Neural-network predictions for materials that may not exist (not first-principles results).

Formula	Symmetry	Case	Method	Remark	Result
NiTi3P4O16	Pm, #6	-	ML-DFT-HSE06	-	estimated bandgap 1.62 eV
FeCr3Te6	P-1	-	ML-DFT-r2SCAN	-	estimated bandgap 0.00 eV
ordered Sr0.25Ca0.75Cl2	Pm-3m, #221	-	ML-r²SCAN+rVV10	without LO-TO splitting	highest phonon wavenumber at q = 0 (without LO–TO splitting) 249 cm-1
ScNb6P8	Fm-3m	(100) surface	ML-DFT-r2SCAN	-	E_ads of CH3 (r2SCAN) 0.53 eV
Hg0.4375Mg0.5625S0.375Se0.625/Hg0.125Zn0.25Cd0.625S0.875Te0.125 on MgSe0.875Te0.125(001)	-	-	ML-HSE06 + SOC	this method failed a lab check	VBO (Hg0.4375Mg0.5625S0.375Se0.625 relative to Hg0.125Zn0.25Cd0.625S0.875Te0.125) -0.26 eV
MnRh3O6	I41/amd	neutral O vacancy, O-rich	ML-DFT-r2SCAN	-	E_form 3.15 eV
TcRb2GeF10	Pccm, #49	-	ML-DFT-r2SCAN	-	average electron effective mass 24.8 m_e
a-Al0.8Mg0.2O0.601N0.533	-	-	ML-r²SCAN+rVV10	a learned potential made the glass	ΔEf -2.23 eV atom⁻¹
tetragonal BaTiO3 (110) deposited on tetragonal K2PdCl4 (001)	-	-	ML-r²SCAN+rVV10	this method failed a lab check	work of interfacial separation 0.38 J m⁻²
La5YRh6 intermetallic	Cmmm, #65	-	ML-DFT-r2SCAN	-	ħω_p 3.66 eV
zirconium chromium oxide (Zr5Cr3O)	Pm, #6	-	ML-DFT-PBEsol	-	electrical resistivity at 300 K 202 μΩ-cm
barium vanadium sulfide (BaV6S8)	R-3, #148	-	ML-vdW-DF3-opt2	-	formation enthalpy -1.24 eV atom⁻¹
W4Tl2NdLaO16	R3, #146	-	ML-r²SCAN+rVV10	-	average electron effective mass 3.2 m_e
VGe2 on Si(001)	-	-	ML-r²SCAN with HSE06 band edges	this method failed a lab check	n-type barrier height 0.50 eV
a-(HfO2)0.8(Ta2O5)0.081(SrO)0.119	-	-	ML-r²SCAN+rVV10	a learned potential made the glass	ρ 8.70 g/cm³
InBS3	R-3	temperature: 300	ML-r²SCAN+rVV10	-	r2SCAN-BTE orientationally averaged lattice thermal conductivity at 300 K in the isotopically pure limit 4.3 W/mK
magnesium gallium nitride (Mg6GaN5)	P63/mcm, #193	N_{i}	ML-r²SCAN with HSE06 band edges	further charges may be stable	E(0/+1) - E_VBM 1.55 eV
CsCdAs	P4/nmm	temperature: 300	ML-r²SCAN+rVV10	-	r2SCAN-BTE orientationally averaged lattice thermal conductivity at 300 K in the isotopically pure limit 1.47 W/mK
Ta2AlC contact on InGaP2 (110)	-	-	ML-r²SCAN with HSE06 band edges	this method failed a lab check	n-type barrier height 0.55 eV
YFeAl intermetallic	Amm2, #38	(010) facet	ML-DFT-r2SCAN	-	WF 3.60 eV
Co5Cu5Bi8Pd intermetallic	P-1, #2	(-111) facet	ML-r²SCAN+rVV10	-	surface energy γ 0.82 J m⁻²
nitrosyl hexafluoroarsenate	Pa-3, #205	(110) facet	ML-DFT-r2SCAN	-	valence band maximum below the vacuum level 10.00 eV
EuSb4As3W3Au	Pm, #6	(11-1) facet	ML-RPBE	-	energy of hydrogen adsorption with the revised Perdew–Burke–Ernzerhof (RPBE) functional -0.35 eV
Zn7Mg16PbTe8S16	Pm, #6	(010) facet	ML-DFT-r2SCAN	-	surface energy γ 0.40 J m⁻²